CsInAs₄ (C2) was studied in ML-r²SCAN+rVV10, where its elastic shear modulus equals 12.0 GPa. Zr₆SnC (R3̄) was studied in ML-DFT-r2SCAN, where its elastic shear modulus equals 47.8 GPa. TaPtAl (Pm3̄m) was studied in ML-r²SCAN+rVV10, where its elastic shear modulus equals 93 GPa. Al₄IrRh₂ (Pnma) was studied in ML-DFT-r2SCAN, where its elastic shear modulus equals 78 GPa. ScZr₄TiSi₄ (P4/m) was studied in ML-DFT-r2SCAN, where its elastic shear modulus equals 95 GPa. Within ML-DFT-r2SCAN, ThAu₂ZnSi (P4/nmm) is found to have an elastic shear modulus of 51 GPa. ZrCu8In3 (R3m) was studied in ML-DFT-r2SCAN, where its elastic shear modulus equals 54 GPa. Within ML-DFT-r2SCAN, Zr₄Ti₂Ge₃N₁₂ (P1̄) is found to have an elastic shear modulus of 114 GPa. BaInSn₂ (C2/c) was studied in ML-r²SCAN+rVV10, where its elastic shear modulus equals 17.0 GPa. Within ML-r²SCAN+rVV10, PtBiAs (C2) is found to have an elastic shear modulus of 49.0 GPa. Ba₂Sr₃ZnGa₂Fe₂O₁₂ (P2₁) was studied in ML-r²SCAN+U, where its elastic shear modulus equals 42.5 GPa. Zn₄Ir₃Pd₂Rh₆ (I4/mmm) was studied in ML-DFT-r2SCAN, where its elastic shear modulus equals 98 GPa.